A fitted model's guesses for materials that may not exist (not calculations):

According to ML-r2SCAN, AuCu3Ba2Sb4 (P-4m2) has a longitudinal elastic wave velocity (v_l) of 3.55 km s⁻¹.
According to ML-r2SCAN, CuCo2Ta (Fm-3m) has an energy of the lowest plasmon mode of 15.8 eV.
At the ML-r2SCAN level, ScSmO3(100) surface (Pnma) shows a filled surface-state level above E_v of 0.306 eV.
At the ML-r2SCAN level, BeCuMg2 (P4/mmm) shows a ρ_0λ product of 9.8 ×10⁻¹⁶ Ω m².
According to ML-r2SCAN, LaZn2 (C2/m) has a width of the hyperbolic frequency range of 0.000 eV.
According to ML-r2SCAN, the neutral Y vacancy (VY) in Y7Si2Te2 (Imm2) (yttrium-rich environment) has a change in net magnetic moment of 0.94 μB.
At the ML-r²SCAN shifted to the HSE06 gap level, Al4NaGe6PN14 (P-1) shows an α_direct at λ = 589 nm of 0.0 per μm.
According to ML-r2SCAN, Pt4Rh3 (R-3m) has a min. plasma freq. of 5.90 eV.
According to ML-r2SCAN, Bi2V3Ti3Sb2N2 (I-4m2) has an ε_2 at 3 eV excluding the intraband (Drude) term of 15.6.
According to ML-r2SCAN, Zr5TiN6 (C2/m) (remark: probably metallic, and in good metals electrons carry most of the heat) has a minimum lattice contribution to the thermal conductivity of 1.94 W/m·K.
According to ML-r2SCAN, Fe7MoNi8 (P2/m) has a net magnetization of 1.494 Bohr magnetons per atom.
According to ML-r2SCAN, Li4As2O7 (P-1) (at 300 K) has a median relaxation time of heat-carrying phonons of 16.9 ps.
According to ML-r2SCAN, In2Zn3Ag8 (R-3m) has a DOS at the Fermi level (SOC included) of 0.291 per eV per atom.
According to ML-HSE06, TiGe4O10(1-10) surface (P-1) (from the bulk band edges) has a conduction band minimum below the vacuum level of 5.24 eV.
According to ML-r2SCAN, PtIr2Nb (P4/mmm) has a DOS at the Fermi level of 0.576 per eV per atom.
According to ML-r2SCAN, Zn4Co2Hf3 (P-6) has a Poisson's ratio ν of 0.307.